Properties predicted by machine learning for materials that may not exist:

Calculations on Cs2BrCl5 in P21/m with ML-r2SCAN with spin–orbit coupling yield a band gap Eg including spin-orbit coupling (r2SCAN) of 2.67 eV.
With ML-r2SCAN with spin–orbit coupling, we obtain for MgAu2F8 in Pnnm a band gap Eg including spin-orbit coupling (r2SCAN) of 2.47 eV.
With ML-r2SCAN with spin–orbit coupling, we obtain for La3Li8Ra6As7O32 in No. 148 a band gap Eg including spin-orbit coupling (r2SCAN) of 4.60 eV.
Calculations on TlCl3 (thallium(III) chloride) in No. 14 with ML-r2SCAN with spin–orbit coupling yield a band gap Eg including spin-orbit coupling (r2SCAN) of 2.00 eV.
With ML-r2SCAN with spin–orbit coupling, we obtain for Sc2LiAsO6 in No. 146 a band gap Eg including spin-orbit coupling (r2SCAN) of 4.34 eV.
With ML-r2SCAN with spin–orbit coupling, we obtain for C10H15AuClON in No. 2 a band gap Eg including spin-orbit coupling (r2SCAN) of 3.62 eV.
Calculations on CuAg2AsS4 in No. 7 with ML-r2SCAN with spin–orbit coupling yield a band gap Eg including spin-orbit coupling (r2SCAN) of 0.68 eV.
Calculations on CaSr2I6 in No. 12 with ML-r2SCAN with spin–orbit coupling yield a band gap Eg including spin-orbit coupling (r2SCAN) of 3.83 eV.
With ML-r2SCAN with spin–orbit coupling, we obtain for MgKRbO2 in No. 107 a band gap Eg including spin-orbit coupling (r2SCAN) of 3.07 eV.
Calculations on NAs2 in No. 1 with ML-r2SCAN with spin–orbit coupling yield a band gap Eg including spin-orbit coupling (r2SCAN) of 0.74 eV.
Calculations on Ge14H18BrNOW in No. 4 with ML-r2SCAN with spin–orbit coupling yield a band gap Eg including spin-orbit coupling (r2SCAN) of 1.50 eV.
With ML-r2SCAN with spin–orbit coupling, we obtain for Cu5Se5S9O6 in No. 9 a band gap Eg including spin-orbit coupling (r2SCAN) of 0.57 eV.
Calculations on C9K12O4 in P-1 with ML-r2SCAN with spin–orbit coupling yield a band gap Eg including spin-orbit coupling (r2SCAN) of 1.60 eV.
With ML-r2SCAN with spin–orbit coupling, we obtain for RaB2O4 in No. 12 a band gap Eg including spin-orbit coupling (r2SCAN) of 4.90 eV.
Calculations on YLa3Li4P4Se4 in No. 2 with ML-r2SCAN with spin–orbit coupling yield a band gap Eg including spin-orbit coupling (r2SCAN) of 0.78 eV.
With ML-r2SCAN with spin–orbit coupling, we obtain for KRbPa2Ni2Te3Se3 in Pna21 a band gap Eg including spin-orbit coupling (r2SCAN) of 0.33 eV.